These calculated values have been blurred a little, so none is exact.

Q: What is the approximate hybrid DFT (HSE06) metastable transition level below conduction band (0/-1) for an O–O defect pair (O$_{i}$–O$_{i}$) in m-ZrO$_{2}$ (remark: O_i–O_i(0) is lower with its parts further apart)? A: about 2.54 eV.
[approximate hybrid DFT (HSE06)] The partition energy (inside Si0.5Ge0.5 less inside Ge) for B_Ge or B_Si at the Si$_{0.5}$Ge$_{0.5}$/Ge(001) heterointerface (1.55×10¹⁴ per cm²) (remark: the alloy is an ordered stand-in) is 0.20 eV.
Based on approximate hybrid DFT (HSE06), the transition level above valence band (-1/-2) for Be on C's site next to Ge on C's site in C (Fd-3m) is estimated at about 3.8 eV.
Using approximate DFT (r2SCAN), we find that the segregation energy per defect for a (20-21) grain boundary in Ru with O in hole 1 and O in hole 3 is -1.5 eV.
